Q: What does ML-r2SCAN+rVV10 give for Pb(111) on TaN-ended Ta2N(11−21) (ε-Fe2N structure) (remark: this method failed a lab check)?
A: The work of separation is 1.92 J/m².

Q: What does ML-r2SCAN+rVV10 give for a Be(0001)/Zr-terminated Zr2SnC(0001) stack (remark: this method failed a lab check)?
A: The work of separation is 4.05 J/m².

Q: What does ML-r2SCAN+rVV10 give for a Sn(100)/PbWO4(101) stack (remark: this method failed a lab check)?
A: The work of separation is 0.37 J/m².

Task: estimate the ML-r2SCAN+rVV10 result for Pd(001) on B-ended MgB2(0001) (aluminium diboride structure) (remark: this method failed a lab check).
Answer: work of separation 4.83 J/m²

Q: What does ML-r2SCAN+rVV10 give for a Re(0001)/YOF(0001) stack (remark: this method failed a lab check)?
A: The work of separation is 0.56 J/m².

Q: What does ML-r2SCAN+rVV10 give for an Al3Sc(111)/TiSi(210) stack (remark: this method failed a lab check)?
A: The work of separation is 2.38 J/m².

Q: What does ML-r2SCAN+rVV10 give for Nb(110) on Si-ended RuSi(111) (caesium chloride structure) (remark: this method failed a lab check)?
A: The work of separation is 4.18 J/m².

Task: estimate the ML-r2SCAN+rVV10 result for an Ag(111)/VN(110) stack (remark: this method failed a lab check).
Answer: work of separation 1.99 J/m²

Q: What does ML-r2SCAN+rVV10 give for Ir(111) on C-ended Ti3AlC(001) (antiperovskite structure) (remark: this method failed a lab check)?
A: The work of separation is 4.88 J/m².

Task: estimate the ML-r2SCAN+rVV10 result for a Na(110)/B-terminated W2B(001) stack (remark: this method failed a lab check).
Answer: work of separation 1.53 J/m²

Task: estimate the ML-r2SCAN+rVV10 result for a Zn(0001)/Ti-terminated Ti3AlC2(0001) stack (remark: this method failed a lab check).
Answer: work of separation 3.46 J/m²

Task: estimate the ML-r2SCAN+rVV10 result for a TiN(001)/SrO(110) stack (remark: this method failed a lab check).
Answer: work of separation 1.22 J/m²